1. Pnma Co2Si(001) on Fm-3m CaF2(110), fit 2: ML-r2SCAN+rVV10 with HSE06 band edges (remark: this method failed a lab check) Ec − EF at the interface 3.69 eV
2. melt-quenched amorphous zirconium hafnium oxynitride (Zr₀.₈₇Hf₀.₁₃O₁.₄₇₉N₀.₃₄₇): ML-r2SCAN+rVV10 (remark: a learned potential made the glass) material density 6.11 g/cm^3